crystal; symmetry; method; imaginary part of the dielectric function at 633 nm
La3Mg3CuNi2; P-62m; ML-r²SCAN; 20.4
La₂MgIn₂; P4/mbm; ML-r²SCAN; 17.5
BiSc₃Te₂; Cmcm; ML-r²SCAN; 8.7
Ba3Ga2SnSi; Imm2; ML-r²SCAN; 13.8
Y2NiAuGa4; Amm2; ML-r²SCAN; 23.8
SiCu₅Rh₂; I4/mmm; ML-r²SCAN; 21.0
MgZr₄Rh₅; P4/mmm; ML-r²SCAN; 11.7
Ca₁₄Mg₂AgGe₇Pd₈; R3m; ML-r2SCAN+rVV10; 13.7
HfPdRa; P6̄2m; ML-r²SCAN; 15.0
Y3Pd2Ga9; Immm; ML-r²SCAN; 30.0
NaSm₂Sn₄Au; P4/nmm; ML-r2SCAN+rVV10; 19.1
SrNi₃PbS₂; R3̄m; ML-r²SCAN; 11.7
Nb₂Ag₃Pt₃; Pmmm; ML-r²SCAN; 26.9
Ti₂Al₃; P4; ML-r²SCAN; 21.0
Zr₄SiSnC₂; P3m1; ML-r²SCAN; 18.0
YSc₂BiPt₂; P3̄m1; ML-r²SCAN; 17.5
Ge₄LaGa₅Sn; P6̄m2; ML-r²SCAN; 33.1
BaPdAl2; Cmcm; ML-r²SCAN; 9.5
Ba₅NiO₂; C2/m; ML-r²SCAN; 6.3
Sc₃PTe₃; P6₃/m; ML-r²SCAN; 9.4
Lu₃Sc₃GaN₄; Pm; ML-r²SCAN; 9.2
Cu₄PdSi₈; I4/mmm; ML-r²SCAN; 29.9
Mg₄₅Zr₃Sc₁₀Ti₂; R3̄m; ML-r²SCAN; 20.8
Ta₄VS₈; P6₃/mmc; ML-r2SCAN+rVV10; 5.6
Ca2AgAl7; P4mm; ML-r²SCAN; 32.3
Ti₉Pt₃W₅C₁₂; F4̄3m; ML-r²SCAN; 20.6
Ho₂RhIn₈; P4/mmm; ML-r²SCAN; 30.1
Sc₆YMg₅; Cmmm; ML-r²SCAN; 15.5
Ti3Mo2; I4/mmm; ML-r2SCAN+rVV10; 23.3
Ti2CN2; R3; ML-r2SCAN+rVV10; 12.2
La₆In₂Sb; P6̄2m; ML-r²SCAN; 17.9
Y5PtAu4; P4/mmm; ML-r²SCAN; 5.3